{"formula": "WZr3Cr2N6", "sg": "C2/m", "xc": "ML-r2SCAN meta-GGA", "interband ε2 (2 eV)": 11.6}
{"formula": "Ta3Mg2Os", "sg": "Cmmm", "xc": "ML-r2SCAN meta-GGA", "interband ε2 (2 eV)": 28.1}
{"formula": "NdMo2P2", "sg": "I4/mmm", "xc": "ML-r2SCAN meta-GGA", "interband ε2 (2 eV)": 19.1}
{"formula": "LaNiSb2", "sg": "Imm2", "xc": "ML-r2SCAN meta-GGA", "interband ε2 (2 eV)": 13.4}
{"formula": "PtCo2Se6", "sg": "C2/m", "xc": "ML-r2SCAN+rVV10", "interband ε2 (2 eV)": 16.4}
{"formula": "Cu2VNbSi4", "sg": "P4mm", "xc": "ML-r2SCAN meta-GGA", "interband ε2 (2 eV)": 28.1}
{"formula": "VNiRhGa", "sg": "I-4m2", "xc": "ML-r2SCAN meta-GGA", "interband ε2 (2 eV)": 29.2}
{"formula": "Sn4Pt4Pr3", "sg": "I-43m", "xc": "ML-r2SCAN meta-GGA", "interband ε2 (2 eV)": 18.2}
{"formula": "Ga2Sr5As", "sg": "I4/mcm", "xc": "ML-r2SCAN meta-GGA", "interband ε2 (2 eV)": 12.0}
{"formula": "Pd27Cr5AlSc3Y6", "sg": "P-6", "xc": "ML-r2SCAN meta-GGA", "interband ε2 (2 eV)": 20.3}
{"formula": "Sr2Zn2Ag3BiPt", "sg": "P3m1", "xc": "ML-r2SCAN meta-GGA", "interband ε2 (2 eV)": 17.0}
{"formula": "GeRu2O5", "sg": "P2_1/c", "xc": "ML-r2SCAN meta-GGA", "interband ε2 (2 eV)": 5.71}